Read every value below as a machine-learned estimate of what the stated method would give, not as a calculation or measurement. Some random noise has been added.

The predicted pair binding strength (energy by which the neutral pair lies below its separate neutral constituents) for a pair of adjacent defects in rhombohedral LaAlO3 comprising vanadium at an interstitial site and one H atom in place of a host O atom, using estimated HSE06, is about 2.2 eV.
Our estimated HSE06 estimate of the defect-defect binding energy for a complex of H substituting for O and a vacancy left by a missing Al atom at nearest-neighbour separation in LaAlO3 (R-3c) (remark: all defects neutral) is about 2.2 eV.
At the estimated HSE06 level, the defect-pair binding energy for the Pt interstitial paired with O occupying one C site at nearest-neighbour distance in 4H-SiC (remark: all defects neutral) is 3.5 eV.
The estimated HSE06 number for the binding energy (separated minus paired, all defects neutral) of the Na_Zr substitutional defect paired with one B atom in place of a host Hf atom at nearest-neighbour distance in HfZrO4 is 0.0 eV.
For a system consisting of the C interstitial paired with substitutional Sc on the Zn site at nearest-neighbour distance in ZnSe, the estimated HSE06 binding energy (neutral pair relative to its separate neutral parts, positive if bound) is 2.87 eV.
Q: What is the estimated HSE06 binding energy (energy released when two neutral defects form a neutral pair) for a defect pair in monolayer MoSe2 with Sn at a site normally held by Mo next to the Se monovacancy? A: 2.4 eV.
[estimated HSE06] The pairwise binding energy for Zr occupying one Al site next to Mo at an interstitial site in wurtzite AlN (remark: all defects neutral) is 1.1 eV.
With exchange and correlation described by estimated HSE06, the neutral binding energy (referenced to the two isolated neutral defects, positive if pairing is favoured) for CaF2 (Fm-3m) with the O interstitial sitting right next to the C_F substitutional defect is 6.5 eV.
The value we adopt for the estimated HSE06 binding energy (cost of moving the two defects far apart, all species neutral) of C at a site normally held by Ge next to the Ag interstitial in rutile GeO2 is 3.3 eV.
For a system consisting of the Cl_i defect as a nearest neighbour of Br occupying one S site in MoS2 (P63/mmc), the estimated HSE06 neutral binding energy (referenced to the two isolated neutral defects, positive if pairing is favoured) is 1.2 eV.
The pair binding strength (energy by which the neutral pair lies below its separate neutral constituents) obtained with estimated HSE06 for a single Fe interstitial and Se at a site normally held by O side by side in rock-salt MgO is 1.3 eV.
Using estimated HSE06, we find that the neutral-pair binding energy (positive when the pair is more stable than its separate neutral parts) for a complex of the V_Ge defect and one Cd atom in place of a host Ge atom at nearest-neighbour separation in rutile GeO2 is 0.4 eV.
For a complex of substitutional Bi on the O site and a single Be atom replacing Si at nearest-neighbour separation in SiO2, estimated HSE06 gives the binding energy (neutral pair relative to its separate neutral parts, positive if bound) as 5.8 eV.
Question: For Au substituting for La as a nearest neighbour of the Cu_i defect in hexagonal La2O3 (remark: all defects neutral), what is the defect-pair binding energy in estimated HSE06? Answer: about 4.86 eV.
